Rb2Zn2AsI3 (space group P-4m2, tetragonal)
functional: ML-r²SCAN+rVV10
bulk modulus: 23 GPa